| Compound | Symmetry | Case | Theory | Defect's deepest level, from the nearer band edge [eV] |
|---|---|---|---|---|
| CaPbMg₁₄Te₁₆ | P4̄m2, tetragonal | phosphorus in an interstitial position | ML-r2SCAN, against HSE06's band edges | 0.62 |